Calculated results with some random noise added

HfO2 (space group P21/c), W migration by the interstitial mechanism, monoclinic, charge +2
functional: approximate r2SCAN
remark: The program warned of excitonic_instability at the lowest form or on the highest hop, so an electronic state may not be the lowest; At the highest saddle the closed shell isn't the lowest electronic state; If the spin changes on the way, to 2 unpaired electrons, the barrier in r2SCAN could be as low as 2.65 eV; If the spin changes on the way, to 2 unpaired electrons, the barrier in HSE06 could be as low as 2.78 eV
migration energy (E_m) parallel to [1 0 1]: 3.02 eV